Q: What does ML-r2SCAN give for YZr15Si16 [Cm]?
A: The bulk modulus is 143 GPa.

Q: What does ML-PBEsol give for Ga2Sc4O9 [P-3c1]?
A: The bulk modulus is 191 GPa.